ML-r2SCAN+U and HSE06 predicts that zinc iron aluminum oxide (ZnFeAlO₄) (Imma) has an electronic contribution to the dielectric constant of 3.91.
ML-DFT-r2SCAN gives Tl2ZnSnCl6 (P1) a r2SCAN-calculated ε_inf of 3.80.
ML-DFT-r2SCAN predicts that C₉H₉N₃O₆ (P-1) has a r2SCAN-calculated ε_inf of 2.84.
ML-DFT-r2SCAN gives strontium scandium gallium oxide (Sr₃Sc₂Ga₈O₁₈) (Cmm2) an electronic contribution to the dielectric constant of 3.37.
ML-r2SCAN and HSE06 predicts that barium strontium protactinium oxide (BaSrPa₄O₁₂) (P-3m1) has an electronic contribution to the dielectric constant of 4.34.
ML-DFT-r2SCAN predicts that VO(SbO₄) (Cc) has a r2SCAN-calculated ε_inf of 4.38.
ML-B3LYP gives thallium cobalt selenide (TlCo₂Se₂) (I4/mmm) an electronic contribution to the dielectric constant of 11.8.
ML-HSE06, on the structure from r2SCAN+U gives Co2Mn3O8 (Pmn21) an electronic contribution to the dielectric constant of 6.23.